Machine-learning estimates, not calculations

Fm-3m NbC(100) on P63/mmc AuSn(0001)
functional: ML-predicted r2SCAN+rVV10
separation work: 1.64 J/m²

Li₂CeP₂(101̄1) grown on Cu₃PSe₄(010)
functional: ML-predicted r2SCAN+rVV10
separation work: 0.81 J/m²

P4/mmm CoPt(101) on Cmcm InPO4(010)
functional: ML-predicted r2SCAN+rVV10
remark: this method failed a lab check: work of separation
separation work: 0.78 J/m²

NiSi₂(110) grown on YH₂(111)
functional: ML-predicted r2SCAN+rVV10
separation work: 1.85 J/m²

Mo₂C(010) grown on InGaAs₂(112) [zincblende (110)]
functional: ML-predicted r2SCAN+rVV10
remark: this method failed a lab check: work of separation
separation work: 2.34 J/m²

I4/mmm TiGa3(001) on Fd-3m MgIn2S4(100)
functional: ML-predicted r2SCAN+rVV10
remark: this method failed a lab check: work of separation
separation work: 1.64 J/m²

Zr(0001) on TiB(101) (FeB structure)
functional: ML-predicted r2SCAN+rVV10
remark: this method has passed no lab check, and failed one on pairs that react
ideal work of separation (W_sep): 4.79 J/m²

K₂O(111) grown on RbHoS₂(101̄4)
functional: ML-predicted r2SCAN+rVV10
separation work: 0.48 J/m²

Ta₂Si(101)/Al₃Sc(111) interface
functional: ML-predicted r2SCAN+rVV10
remark: this method has passed no lab check, and failed one on pairs that react
ideal work of separation (W_sep): 3.16 J/m²

TiB₂(0001) grown on Pt₆Si₅(001)
functional: ML-predicted r2SCAN+rVV10
separation work: 5 J/m²

SiTe₂(101̄0) grown on TiO₂(101) [I4₁/amd]
functional: ML-predicted r2SCAN+rVV10
remark: this method failed a lab check: work of separation
separation work: 0.23 J/m²

Y-terminated YB₂(112̄1)/Ta(110) interface
functional: ML-predicted r2SCAN+rVV10
remark: this method has passed no lab check, and failed one on pairs that react
ideal work of separation (W_sep): 2.32 J/m²

Im-3m Cs(100) on Fm-3m Ir(100)
functional: ML-predicted r2SCAN+rVV10
separation work: 1.71 J/m²

Ti₃SiC₂(101̄2) grown on FeGa₃(101)
functional: ML-predicted r2SCAN+rVV10
remark: this method failed a lab check: work of separation
separation work: 2.64 J/m²

WB₂(0001) grown on Ti₅Al₂C₃(0001)
functional: ML-predicted r2SCAN+rVV10
separation work: 7.04 J/m²

monoclinic MoO₂(101̄) grown on AlNbO₄(201̄)
functional: ML-predicted r2SCAN+rVV10
remark: this method failed a lab check: work of separation
separation work: 0.84 J/m²